crystalline W3Pt gate electrode on HfSiO4, with 2 O/nm² at the interface by ML-r2SCAN (remark: a learned potential made the glass; this method failed a lab check) => effective gate work function φm,eff 4.65 eV
Nb3Ni gate electrode on Al2O3 by ML-r2SCAN (remark: a learned potential made the glass; this method failed a lab check) => effective gate work function φm,eff 3.93 eV
crystalline Ta3PbN4 gate electrode on Al2O3 by ML-r2SCAN (remark: a learned potential made the glass; this method failed a lab check) => effective gate work function φm,eff 4.64 eV
largely disordered NiSr gate electrode on Al2O3 by ML-r2SCAN (remark: a learned potential made the glass; this method failed a lab check) => effective gate work function φm,eff 3.16 eV
crystalline Ti3Mo gate electrode on HfSiO4 by ML-r2SCAN (remark: a learned potential made the glass; this method failed a lab check) => effective gate work function φm,eff 3.96 eV
largely disordered LaFe on amorphous ZrO2 by ML-r2SCAN (remark: a learned potential made the glass; this method failed a lab check) => effective gate work function φm,eff 3.50 eV
La3Au gate electrode on ZrO2, with 7 O/nm² at the interface by ML-r2SCAN (remark: a learned potential made the glass; this method failed a lab check) => effective gate work function φm,eff 3.53 eV
crystalline Si3AlN4 gate electrode on HfO2 by ML-r2SCAN (remark: a learned potential made the glass; this method failed a lab check) => effective gate work function φm,eff 3.74 eV
Y3Ba gate electrode on Al2O3 by ML-r2SCAN (remark: a learned potential made the glass; this method failed a lab check) => effective gate work function φm,eff 3.28 eV
Fe3Hf gate electrode on SiO2 by ML-r2SCAN (remark: a learned potential made the glass; this method failed a lab check) => effective gate work function φm,eff 3.93 eV
crystalline IrGa gate electrode on Al2O3 by ML-r2SCAN (remark: a learned potential made the glass; this method failed a lab check) => effective gate work function φm,eff 4.61 eV
Tc3Ti on amorphous ZrO2 with 2 O/nm² between them by ML-r2SCAN (remark: a learned potential made the glass; this method failed a lab check) => effective gate work function φm,eff 4.13 eV